According to ML-r2SCAN+rVV10 with HSE06 band edges, the NbC (100)/1L WSe2 contact (remark: this method failed a lab check) has an electron barrier of 0.35 eV.

At the ML-r2SCAN+rVV10 with HSE06 band edges level, the B2O3 (01−11)–Sr (111) interface shows an electron barrier of 1.80 eV.

According to ML-HSE06, Ti4Y2H9 in P-1, #2 has a predicted band gap of 0.25 eV.

At the ML-r2SCAN level, the Mg/InP (001) metal-semiconductor junction shows an interface energy of -0.34 J/m².

According to ML-r2SCAN, Zr5Sc12Ga2SnSb6 in P1, #1 has a predicted band gap of 0.00 eV.

At the ML-r2SCAN level, In5Co3Pt7Rh in I4/mmm shows a formation energy of -0.34 eV per atom.

At the ML-r2SCAN+rVV10 level, CuBa3N(11-20) surface in P63/mmc, #194 shows a work function of 2.43 eV.

At the ML-r2SCAN level, KMgIrH6(11-20) surface in P3m1, #156 shows an ionization potential of 5.51 eV.

At the ML-r2SCAN level, a crystalline Ti3MoC4 electrode on a-HfO2, with 4.5 interfacial O atoms per nm² (remark: a learned potential made the glass; this method failed a lab check) shows an effective work function of 3.85 eV.

At the ML-PBEsol + spin-orbit coupling level, YbGe in P4/mmm, #123 shows a resistivity at 300 K of 19.9 μΩ cm.

According to ML-r2SCAN, Ti6AuAs2 in P-62m, #189 has a predicted band gap of 0.00 eV.

At the ML-r2SCAN level, CuAuZn4(2 0 -1) surface in C2/m, #12 shows a work function of 4.40 eV.